Learned estimates of DFT results for known or invented materials (not first-principles results)

We ran ML-r2SCAN+rVV10 with HSE06 band edges on a cubic Ba2MgWO6(100)/hexagonal CdSe(11-20) junction and found that its valence offset (film less substrate) is -1.64 eV.

We ran ML-r2SCAN+rVV10 with HSE06 band edges on Fm-3m KI(100) on P4/mmm Ca3BN3(110) and found that its valence offset (film less substrate) is -3.14 eV.

When P42/mnm SnO2(101) on Fm-3m BaSe(100) is calculated with ML-r2SCAN+rVV10 with HSE06 band edges, the valence offset (film less substrate) is -1.77 eV.

We ran ML-r2SCAN+rVV10 with HSE06 band edges on R-3m Bi2GeTe4(0001) on Fm-3m MgS(100) and found that its valence offset (film less substrate) is 0.76 eV.

We ran ML-r2SCAN+rVV10 with HSE06 band edges on a trigonal La2O2Se(01-11)/cubic MnSe(100) junction and found that its valence offset (film less substrate) is -1.38 eV.

When an orthorhombic SnS(100)/rhombohedral RbLaS2(0001) junction is calculated with ML-r2SCAN+rVV10 with HSE06 band edges, the valence offset (film less substrate) is -0.68 eV.

When an α-BaCu2S2(001)/cubic ZrO2(111) junction is calculated with ML-r2SCAN+rVV10 with HSE06 band edges, the valence offset (film less substrate) is 3.14 eV.

When a trigonal Ge2Sb2Te5(0001)/rhombohedral BiFeO3(11-20) junction is calculated with ML-r2SCAN+rVV10 with HSE06 band edges, the valence offset (film less substrate) is 2.02 eV.

We ran ML-r2SCAN+rVV10 with HSE06 band edges on a hexagonal CdS(11-20)/tetragonal InGaAs2(100) [zincblende (110)] junction, lattice match 3 and found that its valence offset (film less substrate) is -1.45 eV.

We ran ML-r2SCAN+rVV10 with HSE06 band edges on a hexagonal GaN(10-10)/cubic SrF2(110) junction and found that its valence offset (film less substrate) is 4.10 eV.

We ran ML-r2SCAN+rVV10 with HSE06 band edges on a tetragonal Sr2TiO4(001)/cubic Lu2O3(110) junction and found that its valence offset (film less substrate) is 0.15 eV.

We ran ML-r2SCAN+rVV10 with HSE06 band edges on a tetragonal HgCdTe2(001) [zincblende (100)]/cubic AlAs(110) junction and found that its valence offset (film less substrate) is 0.43 eV.

When R-3m CdCl2(0001) on F-43m AlSb(110) is calculated with ML-r2SCAN+rVV10 with HSE06 band edges, the valence offset (film less substrate) is -3.80 eV.

We ran ML-r2SCAN+rVV10 with HSE06 band edges on a trigonal Te(10-10)/cubic SrSe(100) junction and found that its valence offset (film less substrate) is 0.74 eV.

When a monoclinic As2Te3(001)/tetragonal KN3(100) junction is calculated with ML-r2SCAN+rVV10 with HSE06 band edges, the valence offset (film less substrate) is 1.64 eV.

We ran ML-r2SCAN+rVV10 with HSE06 band edges on a monoclinic In2Ge2O7(010)/orthorhombic PbCl2(001) junction and found that its valence offset (film less substrate) is -0.70 eV.

We ran ML-r2SCAN+rVV10 with HSE06 band edges on a tetragonal SnO2(100)/orthorhombic CaTiO3(001) junction and found that its valence offset (film less substrate) is 0.20 eV.

We ran ML-r2SCAN+rVV10 with HSE06 band edges on a tetragonal CdZnTe2(100) [zincblende (110)]/monoclinic In2Ge2O7(010) junction and found that its valence offset (film less substrate) is 2.99 eV.

We ran ML-r2SCAN+rVV10 with HSE06 band edges on a cubic KMgF3(100)/orthorhombic MoO3(100) junction and found that its valence offset (film less substrate) is 0.66 eV.

When P-3m1 MgI2(0001) on Fm-3m LiCl(100) is calculated with ML-r2SCAN+rVV10 with HSE06 band edges, the valence offset (film less substrate) is 1.24 eV.

When a cubic C(100)/cubic Mg2Ge(111) junction, lattice match 2 is calculated with ML-r2SCAN+rVV10 with HSE06 band edges, the valence offset (film less substrate) is -0.87 eV.

We ran ML-r2SCAN+rVV10 with HSE06 band edges on I-42m Cu2CdSnS4(103) on P21/c TaON(11-1) and found that its valence offset (film less substrate) is 1.71 eV.

When F-43m ScPtSb(110) on P21/m ZrSe3(001) is calculated with ML-r2SCAN+rVV10 with HSE06 band edges, the valence offset (film less substrate) is 0.86 eV.

When P63mc CdSe(11-20) on Pnma SrCaSn(001) is calculated with ML-r2SCAN+rVV10 with HSE06 band edges, the valence offset (film less substrate) is -1.80 eV.